None of the values below was calculated or measured; each is a machine-learned estimate of what the named method would yield. Some random noise has been added.

Using ML-estimated r²SCAN, we find that the interface segregation energy (referenced to the dopant inside the semiconductor, negative if the best interface site attracts it) for an extra Al atom between lattice sites at the interface of Si(100) with an overlayer of Cr (remark: an idealized interface) is about -2.87 eV.
In the ML-estimated HSE description of the sulfur–titanium complex (S(i)–Ti(i)) in wurtzite beryllium oxide (P63mc, no. 186), the binding energy of the complex (neutral defects, isolated defects minus complex) is 5.02 eV.
If you need the relaxed separation work for the Sn(100)/B-ended HfB2(0001) interface with F at a dose of 1.1e15 cm^-2 (remark: not checked against measurements), ML-estimated r²SCAN gives 0.54 J m-2.
The segregation energy (final minus initial energy as the dopant leaves the semiconductor interior for the best interface site) for interstitial W placed at the TaNi2Ga-on-Si(110) interface (remark: an idealized interface), according to ML-estimated r²SCAN, is -2.4 eV.
Question: For Ni3Si on SiGe(100) with a single Ru interstitial at the interface (remark: an idealized interface), what is the best-site segregation energy (interface minus semiconductor interior) in ML-estimated r²SCAN? Answer: -2.4 eV.
Evaluating the impurity-modified work of separation for the Pt(001)/IrO2(110) interface with Cr at 10.0 atoms per nm² (remark: not checked against measurements) with ML-estimated r²SCAN gives 3.9 J m-2.
ML-estimated r²SCAN predicts the segregation energy (dopant energy at the best interface site minus that inside the semiconductor) for Zn on the Si sublattice sitting between the ScNi2Ga film and the Si(110) surface (remark: an idealized interface) to be -2.2 eV.
The ML-estimated HSE data give the pair binding energy (energy released on pairing) for neutral defects for Be on Ga's site next to interstitial Cl in zinc-blende GaP (F-43m) as 1.3 eV.
When a pair made of P at the O position and Pt at the N position in Si₂N₂O (Cmc2₁) is treated with ML-estimated HSE, the binding energy (positive if they attract) (between neutral defects) is about 1.6 eV.
For the association energy (neutral pair from neutral constituents, energy released on pairing) of the (C_Ge–Mg_Si) defect complex in zincblende SiGe (atomically ordered alloy), ML-estimated HSE yields 1.3 eV.
In the ML-estimated HSE description of an Au–Ti defect pair (Au_i–Ti_Sc) in C-type scandia, the binding energy (energy cost of separating the pair) for neutral defects is 2.8 eV.
The ML-estimated HSE functional places the capture energy (drop in energy on adding one neutral interstitial to the neutral cluster) for an extra Au atom between lattice sites bound to the vacancy-dopant cluster GeV in diamond cubic Si (Fd-3m) at about 5.8 eV.
Here the interfacial work of separation for the TiN(001)/rutile-structured TiO2(100) boundary decorated with 0.55 ML of Si (remark: not checked against measurements) is given by ML-estimated r²SCAN as 0.5 J m-2.
For a system consisting of an extra Pt atom between lattice sites at the interface that Ge(111) forms with Y3Si5 (AlB2 type with ordered vacancies) (remark: an idealized interface), the ML-estimated r²SCAN bulk-to-interface segregation energy is -4.64 eV.
Q: What is the ML-estimated HSE binding energy Eb (neutral pair from neutral constituents, energy released on pairing) for interstitial Ni next to a Hf substitutional in germanium? A: about 1.0 eV.
